Estimated by a model fitted to DFT

ferroelectric orthorhombic hafnium(IV) oxide, titanium–iron complex (Ti_Hf–Fe_Hf) | surrogate HSE06 hybrid DFT | binding energy (positive if they attract) (Fermi level at the conduction band's bottom): -0.47 eV
4H-carborundum, carbon–chlorine complex (C_i–Cl_Si) | ML-estimated HSE06 hybrid DFT (remark: shallow levels aren't counted) | transition level above valence band (0/-1): 2.52 eV